Estimated by a model fitted to DFT

1. cubic Mo$_3$Si (100)/1T-PtTe$_2$ (0001): ML-predicted r2SCAN+rVV10 work of separation per unit area 2.3 J/m²